Approximate values from a learned model (not calculations)

We ran ML-r2SCAN+rVV10 on the (111) face of HgCdAsBr in P-1, #2 and found that its surface energy per unit area is 0.33 J m-2.